Neural-network predictions for possibly hypothetical materials (not simulated directly)

We ran ML-HSE06+SOC on the AlAs0.8125Sb0.1875–GaAs0.3125Sb0.6875 heterointerface on a (001) InAs0.3125P0.6875 substrate (remark: this method failed a lab check) and found that its hole barrier from the first layer into the second layer is -0.72 eV. We ran ML-HSE06+SOC on the Ge–In0.25Al0.75P heterointerface on a (001) GaAs substrate (remark: this method failed a lab check) and found that its hole barrier from the first layer into the second layer is 1.43 eV. When the In0.75Al0.25As–In0.5Al0.5As heterointerface on a (001) InP substrate is calculated with ML-HSE06+SOC (remark: this method failed a lab check), the hole barrier from the first layer into the second layer is 0.21 eV. When the In0.875Ga0.125As–In0.5Ga0.5As0.8125P0.0625Sb0.125 heterointerface on a (001) InP substrate is calculated with ML-HSE06+SOC (remark: this method failed a lab check), the hole barrier from the first layer into the second layer is -0.03 eV. When Si0.25Ge0.75/Si0.625Ge0.34375Sn0.03125 on GaAs(110) is calculated with ML-HSE06+SOC (remark: this method failed a lab check), the hole barrier from the first layer into the second layer is 0.20 eV. When the Al0.125Ga0.875As0.875P0.125–Ge heterointerface on a (001) InAs substrate is calculated with ML-HSE06+SOC (remark: this method failed a lab check), the hole barrier from the first layer into the second layer is -0.51 eV. When the In0.375Ga0.625As–In0.25Al0.75As0.75Sb0.25 heterointerface on a (001) InP substrate is calculated with ML-HSE06+SOC (remark: this method failed a lab check), the hole barrier from the first layer into the second layer is 0.13 eV. We ran ML-HSE06+SOC on the In0.8125Al0.125Ga0.0625P–InAs heterointerface on a (001) InAs substrate (remark: this method failed a lab check) and found that its hole barrier from the first layer into the second layer is -0.23 eV. We ran ML-HSE06+SOC on the ZnTe–Cd0.75Mg0.25Se0.9375Te0.0625 heterointerface on a (001) InP substrate (remark: this method failed a lab check) and found that its hole barrier from the first layer into the second layer is 0.95 eV. When the GaP0.25Sb0.75–In0.25Al0.75As heterointerface on a (001) GaAs substrate is calculated with ML-HSE06+SOC (remark: this method failed a lab check), the hole barrier from the first layer into the second layer is 1.17 eV. We ran ML-HSE06+SOC on In0.125Al0.5625Ga0.3125N/In0.125Al0.875N on GaN(0001) (remark: this method failed a lab check) and found that its hole barrier from the first layer into the second layer is 0.19 eV. We ran ML-HSE06+SOC on GaAs/Al0.125Ga0.875As on GaAs0.875Sb0.125(001) (remark: this method failed a lab check) and found that its hole barrier from the first layer into the second layer is 0.07 eV. When the GaAs0.5625Sb0.4375–In0.25Ga0.75As0.8125Sb0.1875 heterointerface on a (001) GaSb substrate is calculated with ML-HSE06+SOC (remark: this method failed a lab check), the hole barrier from the first layer into the second layer is 0.10 eV. We ran ML-HSE06+SOC on the In0.125Al0.875As0.875P0.125–In0.25Al0.75As0.3125Sb0.6875 heterointerface on a (001) InAs0.5P0.5 substrate (remark: this method failed a lab check) and found that its hole barrier from the first layer into the second layer is -0.57 eV. We ran ML-HSE06+SOC on the MgS0.5Se0.5–GaP0.25Sb0.75 heterointerface on a (001) GaAs substrate (remark: this method failed a lab check) and found that its hole barrier from the first layer into the second layer is -2.49 eV. When the GaSb–Al0.4375Ga0.5625As0.25Sb0.75 heterointerface on a (001) InP substrate is calculated with ML-HSE06+SOC (remark: this method failed a lab check), the hole barrier from the first layer into the second layer is 0.41 eV.